{"formula": "Fr3Mg3Al2GaF18", "sg": "P-1", "xc": "ML-r²SCAN", "mh* [m_e]": 22}
{"formula": "YZnAgTeSe5", "sg": "P21/m", "xc": "ML-r2SCAN+rVV10", "mh* [m_e]": 0.6}
{"formula": "Ca2FeScO5", "sg": "Pnma", "xc": "ML-r2SCAN+U", "mh* [m_e]": 1.6}
{"formula": "Rb12Te4Se4S12ICl3", "sg": "P1", "xc": "ML-r2SCAN+rVV10", "mh* [m_e]": 8}
{"formula": "AcPb2AuICl2F7", "sg": "Cm", "xc": "ML-r2SCAN+rVV10", "mh* [m_e]": 1.4}
{"formula": "Nd4Hg6PtS6O32", "sg": "Fm-3m", "xc": "ML-r²SCAN", "mh* [m_e]": 8}
{"formula": "Sr5Co2N6", "sg": "Pnna", "xc": "ML-r²SCAN", "mh* [m_e]": 7}
{"formula": "InBrH2", "sg": "C2/c", "xc": "ML-r2SCAN+rVV10, averaged at 300 K", "direction-averaged hole mass [m_e]": 1.0}
{"formula": "Mg3AsI3", "sg": "Pnma", "xc": "ML-r2SCAN+rVV10", "mh* [m_e]": 1.4}
{"formula": "K3Na3Li2Br4Cl4", "sg": "P-1", "xc": "ML-r2SCAN+rVV10", "mh* [m_e]": 4}
{"formula": "Ca6Nb2Al8As7N7", "sg": "Cm", "xc": "ML-r²SCAN", "mh* [m_e]": 1.1}
{"formula": "(NO)F·4HF", "sg": "Cc", "xc": "ML-r2SCAN+rVV10", "mh* [m_e]": 32}